ML-r2SCAN with HSE06 band edges predicts that Cl on O's site in HfSiO4 (P21) (remark: further charges may be stable) has a (+/0) charge transition level above the VBM of 5.59 eV.
ML-r2SCAN with HSE06 band edges gives Nb_Te in K2TeO3 (potassium tellurite) (P-3) (remark: further charges may be stable) a (+/0) charge transition level above the VBM of 3.40 eV.
ML-HSE06 predicts that B_As in Sr3As4 (Fdd2) (remark: further charges may be stable) has a (+/0) charge transition level above the VBM of 0.39 eV.
ML-r2SCAN+rVV10 with HSE06 band edges predicts that B_i in Tl2Li3BaB3S10 (Cc) (remark: further charges may be stable) has a (+/0) charge transition level above the VBM of 1.80 eV.
ML-r2SCAN+rVV10 with HSE06 band edges predicts that Bi vacancy in Sr2CaBiSb (Cmc21) (remark: further charges may be stable) has a (+/0) charge transition level above the VBM of 1.16 eV.
ML-DD-RSH-CAM predicts that Ag_Se in Ag5PAuSe5 (P4/n) (remark: further charges may be stable) has a (+/0) charge transition level above the VBM of 0.96 eV.
ML-r2SCAN with HSE06 band edges predicts that V on Cu's site in AgCu2PS4 (Pmn21) (remark: further charges may be stable) has a (+/0) charge transition level above the VBM of 1.57 eV.
ML-HSE06 gives Cl_S in InS (indium monosulfide) (Pnnm) (remark: further charges may be stable) a (+/0) charge transition level above the VBM of 2.10 eV.
ML-HSE06 predicts that Mn_Zn in InZnBeNaTe4 (P21/c) (remark: further charges may be stable) has a (+/0) charge transition level above the VBM of 0.01 eV.
ML-HSE06 predicts that V_O in Ca4P6O19 (P-1) (remark: further charges may be stable) has a (+/0) charge transition level above the VBM of 2.75 eV.
ML-r2SCAN with HSE06 band edges predicts that Al_Zn in Zn2SrBaO2Se2 (P3m1) (remark: further charges may be stable) has a (+/0) charge transition level above the VBM of 3.09 eV.
ML-DD-RSH-CAM predicts that Ir_O in CeNa6O5 (I4mm) (remark: further charges may be stable) has a (+/0) charge transition level above the VBM of 3.53 eV.